Predictions of a model fitted to DFT for materials that may not exist (not calculations).

With ML-r²SCAN, we obtain for Si₀.₄₆Mg₀.₄₅La₀.₀₉O₁.₃₃₁N₀.₁₁₆ glass (remark: a learned potential made the glass) a predicted electronic gap counting tail states of 3.69 eV.